Estimates for ideal, clean interfaces

Task: estimate the ML-r2SCAN+rVV10 result for B2 TmTl(110) grown on tetragonal zinc fluoride (100) (remark: this method failed a lab check: work of separation).
Answer: work of separation W_sep 2.1 J/m2

Q: What does ML-r2SCAN+rVV10 give for orthorhombic trinickel boride (010) grown on B3 aluminum antimonide (111)B (remark: this method failed a lab check: work of separation)?
A: The work of separation W_sep is 2.8 J/m2.

Task: estimate the ML-r2SCAN+rVV10 result for face-centered cubic platinum(111) grown on hexagonal LiPd(10-11).
Answer: work of separation W_sep 3.5 J/m2

Task: estimate the ML-r2SCAN+rVV10 result for tetragonal iron platinum (101) grown on cubic aluminum phosphide (100) (remark: this method failed a lab check: work of separation).
Answer: work of separation W_sep 2.1 J/m2

Task: estimate the ML-r2SCAN+rVV10 result for bcc cesium(110) grown on orthorhombic barium cerate (001) (remark: this method failed a lab check: work of separation).
Answer: work of separation W_sep 0.5 J/m2

Task: estimate the ML-r2SCAN+rVV10 result for hexagonal Ti2AlC(0001) grown on cubic barium oxide (100) (remark: this method failed a lab check: work of separation).
Answer: work of separation W_sep 1.4 J/m2

Q: What does ML-r2SCAN+rVV10 give for cubic ZrRu(100) grown on face-centered cubic platinum(110)?
A: The work of separation W_sep is 5.9 J/m2.

Q: What does ML-r2SCAN+rVV10 give for tetragonal strontium disulfide (001) grown on antifluorite sodium telluride (111)?
A: The work of separation W_sep is 0.3 J/m2.

Task: estimate the ML-r2SCAN+rVV10 result for FeSi-type PdGa(100) grown on CdI2-type palladium ditelluride (0001).
Answer: work of separation W_sep 1.2 J/m2

Q: What does ML-r2SCAN+rVV10 give for wurtzite-derived Zn2PN3(100) grown on cubic carbon(111)?
A: The work of separation W_sep is 1.9 J/m2.

Q: What does ML-r2SCAN+rVV10 give for cubic ZrRu(100) grown on cubic magnesium stannide (110) (remark: this method failed a lab check: work of separation)?
A: The work of separation W_sep is 3 J/m2.

Q: What does ML-r2SCAN+rVV10 give for P42/mnm MgTa2O6(100) on I4/mmm Ca4Bi2O(001)?
A: The work of separation W_sep is 1 J/m2.